Surrogate-model predictions for real and hypothetical materials:

a-Si$_{0.59}$La$_{0.19}$Hf$_{0.13}$B$_{0.09}$O$_{1.86}$ / ML-r²SCAN with HSE06's shift (remark: a learned potential made the glass; this method failed a lab check) / predicted Tauc gap: 6.40 eV
a-Si$_{0.63}$Al$_{0.19}$Y$_{0.18}$O$_{x}$N$_{y}$ (N/(N+O) = 0.4) / ML-r²SCAN with HSE06's shift (remark: a learned potential made the glass; this method failed a lab check) / predicted Tauc gap: 4.89 eV
a-Ge$_{11}$S$_{74}$Te$_{15}$ / ML-r²SCAN with HSE06's shift (remark: a learned potential made the glass; this method failed a lab check) / predicted Tauc gap: 1.53 eV
a-Ge$_{43}$Se$_{13}$Te$_{44}$ / ML-r²SCAN with HSE06's shift (remark: a learned potential made the glass; this method failed a lab check) / predicted Tauc gap: 0.47 eV
a-Si$_{0.64}$Na$_{0.36}$O$_{x}$N$_{y}$ (N/(N+O) = 0.08) / ML-r²SCAN with HSE06's shift (remark: a learned potential made the glass; this method failed a lab check) / predicted Tauc gap: 5.60 eV
amorphous Ta44Y32Al24 oxide / ML-r²SCAN with HSE06's shift (remark: a learned potential made the glass; this method failed a lab check) / predicted Tauc gap: 4.99 eV
amorphous Hf₁₈.₈Al₁₅.₆Y₁.₈O₆₃.₈ / ML-r²SCAN with HSE06's shift (remark: a learned potential made the glass; this method failed a lab check) / predicted Tauc gap: 5.70 eV
a-Ba$_{0.77}$Bi$_{0.23}$O$_{1.115}$ / ML-r²SCAN with HSE06's shift (remark: a learned potential made the glass; this method failed a lab check) / predicted Tauc gap: 3.11 eV
a-Al$_{0.71}$Si$_{0.16}$Na$_{0.13}$O$_{1.45}$ / ML-r²SCAN with HSE06's shift (remark: a learned potential made the glass; this method failed a lab check) / predicted Tauc gap: 5.64 eV
amorphous As51Ag6Se43 / ML-r²SCAN with HSE06's shift (remark: a learned potential made the glass; this method failed a lab check) / predicted Tauc gap: 1.07 eV
amorphous Ge33Cu39S28 / ML-r²SCAN with HSE06's shift (remark: a learned potential made the glass; this method failed a lab check) / predicted Tauc gap: 1.10 eV
a-Ti$_{0.6}$Hf$_{0.4}$O$_{2}$ / ML-r²SCAN with HSE06's shift (remark: a learned potential made the glass; this method failed a lab check) / predicted Tauc gap: 4.14 eV
amorphous Al68Si24Sr8 oxide / ML-r²SCAN with HSE06's shift (remark: a learned potential made the glass; this method failed a lab check) / predicted Tauc gap: 5.90 eV
a-Ge$_{21}$Sb$_{10}$Se$_{57}$Te$_{12}$ / ML-r²SCAN with HSE06's shift (remark: a learned potential made the glass; this method failed a lab check) / predicted Tauc gap: 1.41 eV
a-Si$_{0.88}$Y$_{0.12}$O$_{1.94}$ / ML-r²SCAN with HSE06's shift (remark: a learned potential made the glass; this method failed a lab check) / predicted Tauc gap: 6.78 eV
a-La$_{0.61}$Ba$_{0.39}$O$_{1.305}$ / ML-r²SCAN with HSE06's shift (remark: a learned potential made the glass; this method failed a lab check) / predicted Tauc gap: 4.32 eV
a-Al$_{0.64}$Si$_{0.36}$O$_{x}$N$_{y}$ (N/(N+O) = 0.18) / ML-r²SCAN with HSE06's shift (remark: a learned potential made the glass; this method failed a lab check) / predicted Tauc gap: 5.49 eV
a-Ti$_{0.41}$Zr$_{0.23}$Nb$_{0.23}$Al$_{0.13}$O$_{2.05}$ / ML-r²SCAN with HSE06's shift (remark: a learned potential made the glass; this method failed a lab check) / predicted Tauc gap: 4.18 eV
a-Hf$_{0.36}$Sc$_{0.37}$Si$_{0.19}$Y$_{0.08}$O$_{1.775}$ / ML-r²SCAN with HSE06's shift (remark: a learned potential made the glass; this method failed a lab check) / predicted Tauc gap: 5.66 eV
a-Si$_{0.61}$Al$_{0.31}$B$_{0.08}$O$_{x}$N$_{y}$ (N/(N+O) = 0.14) / ML-r²SCAN with HSE06's shift (remark: a learned potential made the glass; this method failed a lab check) / predicted Tauc gap: 6.03 eV
a-Ge$_{27}$Sb$_{42}$Se$_{31}$ / ML-r²SCAN with HSE06's shift (remark: a learned potential made the glass; this method failed a lab check) / predicted Tauc gap: 0.36 eV
a-Ge$_{9}$S$_{42}$Sb$_{49}$ / ML-r²SCAN with HSE06's shift (remark: a learned potential made the glass; this method failed a lab check) / predicted Tauc gap: 0.69 eV
a-Ge$_{18}$Sb$_{7}$Se$_{16}$Te$_{59}$ / ML-r²SCAN with HSE06's shift (remark: a learned potential made the glass; this method failed a lab check) / predicted Tauc gap: 0.73 eV
a-B$_{0.63}$Na$_{0.2}$Si$_{0.17}$O$_{1.385}$ / ML-r²SCAN with HSE06's shift (remark: a learned potential made the glass; this method failed a lab check) / predicted Tauc gap: 7.15 eV
a-Y$_{0.58}$Ba$_{0.42}$O$_{x}$N$_{y}$ (N/(N+O) = 0.35) / ML-r²SCAN with HSE06's shift (remark: a learned potential made the glass; this method failed a lab check) / predicted Tauc gap: 2.68 eV
a-Zr$_{0.69}$Y$_{0.31}$O$_{x}$N$_{y}$ (N/(N+O) = 0.42) / ML-r²SCAN with HSE06's shift (remark: a learned potential made the glass; this method failed a lab check) / predicted Tauc gap: 3.19 eV
a-Ta$_{0.48}$Al$_{0.35}$Si$_{0.17}$O$_{2.065}$ / ML-r²SCAN with HSE06's shift (remark: a learned potential made the glass; this method failed a lab check) / predicted Tauc gap: 4.95 eV
a-As$_{20}$Sb$_{3}$Se$_{66}$Sr$_{11}$ / ML-r²SCAN with HSE06's shift (remark: a learned potential made the glass; this method failed a lab check) / predicted Tauc gap: 1.64 eV
amorphous Zr80La16Y4 oxide / ML-r²SCAN with HSE06's shift (remark: a learned potential made the glass; this method failed a lab check) / predicted Tauc gap: 5.16 eV
a-Si$_{0.55}$Ba$_{0.28}$Zr$_{0.17}$O$_{1.72}$ / ML-r²SCAN with HSE06's shift (remark: a learned potential made the glass; this method failed a lab check) / predicted Tauc gap: 5.82 eV
a-Si$_{0.42}$Al$_{0.29}$Nb$_{0.29}$O$_{2}$ / ML-r²SCAN with HSE06's shift (remark: a learned potential made the glass; this method failed a lab check) / predicted Tauc gap: 4.61 eV
amorphous Sb36Se51Te13 / ML-r²SCAN with HSE06's shift (remark: a learned potential made the glass; this method failed a lab check) / predicted Tauc gap: 1.14 eV